Rough figures, taken from calculations and perturbed at random.

We report the approximate r2SCAN+rVV10 with HSE06 band edges electron barrier for Na (110) on top of TiO₂ (001) (brookite structure) as 0.2 eV.
For a cubic LaPt₂ (110)/α-SrTa₂O₆ (100) stack (remark: this method failed a lab check: a barrier's change between two metals on one substrate), the approximate r2SCAN+rVV10 with HSE06 band edges electron barrier is 0.77 eV.
Approximate r2SCAN+rVV10 with HSE06 band edges predicts the electron barrier for a fcc Pt (100)/orthorhombic PdSe₂ (001) stack (remark: this method failed a lab check: a barrier's change between two metals on one substrate) to be about 0.10 eV.
Entry for Fm-3m InTe(100) on Aea2 Si2CN4(100) (remark: this method failed a lab check: a barrier's change between two metals on one substrate): approximate r2SCAN+rVV10 with HSE06 band edges electron barrier = 3.5 eV.
The electron barrier for TiAl (101) on top of BaO (110) (rock salt type), according to approximate r2SCAN+rVV10 with HSE06 band edges, is 0.3 eV.
Approximate r2SCAN+rVV10 with HSE06 band edges | a MoSi2-type TaNi₂ (001)/SiO₂ (001) (I-42d) stack (remark: this method failed a lab check: a barrier's change between two metals on one substrate) | electron barrier | 3.3 eV
For the YTe–β-Ga₂O₃ (001) interface (remark: this method failed its lab check), approximate r2SCAN with HSE06 band edges gives the electron barrier as about 0.1 eV.
The short answer is that the approximate r2SCAN+rVV10 with HSE06 band edges electron barrier for Fd-3m ZrMo2(110) on Fm-3m SnTe(110) (remark: this method failed a lab check: a barrier's change between two metals on one substrate) is 0.51 eV.
Based on approximate r2SCAN with HSE06 band edges, the electron barrier for Ta3Au on AlN(0001) (remark: this method failed its lab check) is estimated at 2.61 eV.
The predicted electron barrier for the 1L-PdSe₂/ZrN (100) interface (remark: the sheet didn't stay whole; this method failed a lab check: a barrier's change between two contacts, against spectra), using approximate r2SCAN+rVV10 with HSE06 band edges, is about 0.96 eV.
The approximate r2SCAN with HSE06 band edges result for the electron barrier of the CaSi–Ga₂AsSb (110) interface (remark: this method failed a lab check: a barrier's change between two contacts on one III–V crystal; this method failed a lab check: a barrier's change between two nitrides or other such compounds on Si or Ge) is about 0.0 eV.
